Surrogate-model predictions

At the ML-r2SCAN+rVV10 level, RbDyS2(10-14) deposited on ZnSnSb2(110) shows a work of separation of 0.58 J/m².

At the ML-r2SCAN+rVV10 level, Mo2C(111) deposited on Zn3Mo2O9(101) (remark: this method failed a lab check: work of separation) shows a work of separation of 2 J/m².

According to ML-r2SCAN+rVV10, Au(110) deposited on TiAl3(001) has a work of separation of 3.21 J/m².

At the ML-r2SCAN+rVV10 level, ZrTe2(0001) deposited on Ti3AlN(100) shows a work of separation of 1 J/m².

According to ML-r2SCAN+rVV10, hexagonal MoTe2(0001) deposited on Rb2Se(111) has a work of separation of 0.23 J/m².

According to ML-r2SCAN+rVV10, LuMg(100) deposited on Cd(0001) has a work of separation of 2.17 J/m².

At the ML-r2SCAN+rVV10 level, P212121 ZnO2H2(001) on Ima2 Ca2Al2O5(010) shows a work of separation of 1.89 J/m².

At the ML-r2SCAN+rVV10 level, Cc Cu2SnS3(010) on Fdd2 Au2O3(110) shows a work of separation of 2.13 J/m².

According to ML-r2SCAN+rVV10, Pd5B2(201) deposited on InSb(100) (remark: this method failed a lab check: work of separation) has a work of separation of 1.8 J/m².

According to ML-r2SCAN+rVV10, CaTi2O4(001) deposited on hexagonal Co(10-11) has a work of separation of 2.47 J/m².

At the ML-r2SCAN+rVV10 level, RuAl(100) deposited on MgIn2S4(100) (remark: this method failed a lab check: work of separation) shows a work of separation of 2.93 J/m².

At the ML-r2SCAN+rVV10 level, LiZnN(110) deposited on AlF3(10-14) shows a work of separation of 1.76 J/m².